Estimated by a model fitted to DFT

formula & method & remark & result \\
\hline
Pd3Te2 (010)/Co2FeAl (100) & estimated r2SCAN+rVV10 & - & ideal work of separation (W_sep) 3.42 J/m^2 \\
Sc(0001) on ZrSiO4(100) (zircon structure) & estimated r2SCAN+rVV10 & this method failed a lab check: a work of adhesion's change between two substrates & separation work 2 J/m^2 \\